# Approximate values from a learned model for real and hypothetical materials (not calculations)

Compound	Symmetry	Theory	E_f [eV/atom]
Fr₂Sn₃PtO₇	No. 166	ML-DFT (r2SCAN)	-1.5
C₁₃H₁₀N₄S	No. 15	ML-r2SCAN+rVV10	0.1
NdMn₁₂Ga₄Rh₃	No. 166	ML-DFT-PBEsol	-0.1
Ba3Sr6Ca2In2Pd2	R-3m	ML-DFT (r2SCAN)	-0.3
SrPt5Si2	Immm	ML-DFT (r2SCAN)	-0.9
ZnIn₂Ga₉	No. 123	ML-DFT (r2SCAN)	0.1
Zr6NbSb2	P-62m	ML-DFT (r2SCAN)	-0.5
ZnIn₂Ga₅Ni	No. 10	ML-DFT (r2SCAN)	0.0